Surrogate-model predictions for known or invented materials (not simulated directly):

In2Hf3Cl9 (space group C2/m); ML-r2SCAN; hole mass 3.8 m_e
La4Si4O13 (space group P1); ML-r2SCAN; hole mass 5.9 m_e
ordered K0.75Rb0.25I0.2Br0.8 (space group Immm); ML-r²SCAN+rVV10; hole mass 3.6 m_e
Ca7V7Fe3O25 (space group P-1); ML-r²SCAN+U; hole mass 5.5 m_e